## Ta3Pd2 (space group R-3m), (0001) surface
ML-DFT-r2SCAN results
vacuum work function: 4.4 eV

## La2IrSi (space group #11), (20-1) slab
ML-DFT-r2SCAN results
vacuum work function: 2.6 eV